Estimates, from a fitted model

For each compound: ML-estimated band-gap energy [eV]; ML-estimated formation enthalpy [eV per atom]; ML-estimated thermal conductivity κ [W m⁻¹ K⁻¹]; ML-estimated Young's modulus [GPa]
NaTe2AsO8 is 3.6 -1.38 2.2 82
Al$_{0.88}$In$_{1.12}$O$_{3}$ is 4.1 -2.59 13 251
Cu0.1Mg0.9WO4 is 3.0 -2.53 3.9 175
CdIn$_{8}$Te$_{12.35}$O$_{0.65}$ is 0.9 -0.45 0.9 33.2
Ge0.83Sn0.17O2 is 4.3 -1.95 22 294
Pb0.97Mn0.03Se is 0.28 -0.50 1.6 66
Ba$_{0.4}$Sr$_{0.6}$LiSb is 1.2 -1.03 1.7 59
BaLi$_{2}$SnS$_{0.2}$Se$_{3.8}$ is 2.2 -1.32 1.2 42.5